According to ML-GW (G0W0 from HSE06), Ga8As7P [F-43m] has a predicted bandgap energy of 1.73 eV.
At the ML-HSE06 hybrid DFT level, Rb<sub>2</sub>Na<sub>4</sub>Be<sub>2</sub>O<sub>5</sub> [P4<sub>2</sub>/mnm] shows a predicted bandgap energy of 4.03 eV.
According to ML-HSE06 hybrid DFT, RuS<sub>2</sub> [Pa-3] has a predicted bandgap energy of 1.67 eV.
According to ML-HSE06 hybrid DFT, Na<sub>2</sub>AgCr<sub>2</sub>O<sub>8</sub> [C222<sub>1</sub>] has a predicted bandgap energy of 1.80 eV.
According to ML-HSE06 hybrid DFT, Sr3In4Ge2 [F-43m] has a predicted bandgap energy of 0.00 eV.
At the ML-G0W0 with spin-orbit coupling level, Ba<sub>6</sub>PoO<sub>8</sub> [Fm-3c] shows a predicted bandgap energy of 3.44 eV.
According to ML-DD-RSH-CAM with spin-orbit coupling, Sr<sub>3</sub>Sc<sub>2</sub>P<sub>4</sub> [C2/c] has a predicted bandgap energy of 2.15 eV.
At the ML-HSE06 hybrid DFT level, RbNaCeCl<sub>6</sub> [P-31c] shows a predicted bandgap energy of 3.33 eV.